Rough figures, taken from calculations and perturbed at random

{"compound": "bixbyite Sc2O3", "system": "Ti(i), q = +4", "method": "approximate r2SCAN", "remark": "r2SCAN's barrier changed by -0.44 eV from the smaller supercell to the larger, so it may not be converged in the cell's size; In r2SCAN a form with the displaced host atom further from the guest, or the host further rearranged, lies up to 0.1 eV below the lowest compact form", "migration enthalpy (in all three dimensions) [eV]": 1.9}
{"compound": "bixbyite In2O3", "system": "Si_i [+4]", "method": "approximate r2SCAN", "migration enthalpy (in all three dimensions) [eV]": 2.05}
{"compound": "bulk 2H-WSe2", "system": "Mn interstitial with charge +2, unpaired electrons: 5", "method": "approximate HSE06", "migration barrier (within the (0 0 1) plane) [eV]": 0.87}
{"compound": "zinc-blende GaSb", "system": "Pt in interstitial configuration in charge state 0", "method": "approximate HSE06", "migration barrier (in all three dimensions) [eV]": 0.47}
{"compound": "CdTe", "system": "-1 state of Al_Cd–V_Cd pair, zinc-blende", "method": "approximate r2SCAN", "migration barrier (in all three dimensions) [eV]": 1.93}
{"compound": "zinc blende ZnS", "space_group": "F4̄3m, No. 216", "system": "diffusion of interstitial vanadium, q=+2, unpaired electrons: 3", "method": "approximate r2SCAN meta-GGA", "remark": "By the program's test, r2SCAN's top is a crossing of two electronic states, and not a smooth saddle", "migration barrier (in all three dimensions) [eV]": 1.51}
{"compound": "TiO2", "space_group": "I41/amd", "system": "migration of interstitial bromine, anatase, charge -1", "method": "approximate HSE06", "diffusion barrier (within the (0 0 1) plane) [eV]": 0.7}
{"compound": "CoSi2", "space_group": "Fm-3m", "system": "substitutional Mo on the Co sublattice diffusing with a Co vacancy, fluorite-type", "method": "approximate r2SCAN", "diffusion barrier (in all three dimensions) [eV]": 2.14}
{"compound": "orthorhombic YF3", "system": "Ni_int in charge state 0", "method": "approximate r2SCAN", "diffusion barrier (along [0 1 0]) [eV]": 0.87}
{"compound": "Al2O3", "space_group": "R-3c", "system": "Fe atom at an interstitial site [+2], corundum", "method": "approximate r2SCAN", "remark": "At the highest saddle the closed shell isn't the lowest electronic state; If the spin changes on the way, to 4 unpaired electrons, the barrier in r2SCAN could be as low as 3.06 eV; If the spin changes on the way, to 4 unpaired electrons, the barrier in HSE06 could be as low as 2.54 eV; If the spin changes on the way, to 2 unpaired electrons, the barrier in r2SCAN in the smaller cell could be as low as 3.61 eV", "migration barrier (along [0 0 1]) [eV]": 5.03}
{"compound": "diamond", "system": "Ca interstitial in charge state +2, unpaired electrons: 2", "method": "approximate r2SCAN", "remark": "In r2SCAN a form with the displaced host atom further from the guest, or the host further rearranged, lies up to 0.6 eV below the lowest compact form; If the spin changes on the way, to 0 unpaired electrons, the barrier in r2SCAN could be as low as 2.29 eV, or lower if opposite spins part; If the spin changes on the way, to 0 unpaired electrons, the barrier in HSE06 could be as low as 2.50 eV, or lower if opposite spins part", "hopping barrier for long-range diffusion (in all three dimensions) [eV]": 2.43}
{"compound": "LaAlO3", "space_group": "R-3c", "system": "+2 state of interstitial Pd atoms, rhombohedral", "method": "approximate r2SCAN", "activation energy for migration (in all three dimensions) [eV]": 3.14}
{"compound": "NiSi2", "space_group": "Fm-3m", "system": "Zr_Ni–V_Ni complex, fluorite-type", "method": "approximate r2SCAN", "remark": "In r2SCAN the search met a form with two or more host atoms on other elements' sites, 2.4 eV under the path's top; The r2SCAN search in 96 sites also met a path whose top is at only about 3.2 eV", "energy barrier for diffusion (excluding formation) (at least along [0 1 1]) [eV]": 4.31}
{"compound": "BN", "space_group": "F-43m", "system": "interstitial Pd diffusion, zinc-blende, charge +2, unpaired electrons: 2", "method": "approximate r2SCAN", "remark": "If the spin changes on the way, to 0 unpaired electrons, the barrier in r2SCAN could be as low as 2.29 eV; In HSE06 the form with 0 unpaired electrons is 0.10 eV lower, and its own barrier is 2.36 eV", "migration barrier (in all three dimensions) [eV]": 2.51}
{"compound": "orthorhombic NiSi", "system": "W_Ni + V_Ni complex", "method": "approximate r2SCAN", "migration barrier (along [0 1 0]) [eV]": 2.31}
{"compound": "4H-SiC", "system": "diffusing Al interstitials with charge +3", "method": "approximate r2SCAN", "kinetic barrier to long-range diffusion (within the (0 0 1) plane) [eV]": 2.39}
{"compound": "TaN", "system": "As_N–V_N complex, WC-type", "method": "approximate r2SCAN", "migration energy (within the (0 0 1) plane) [eV]": 5.08}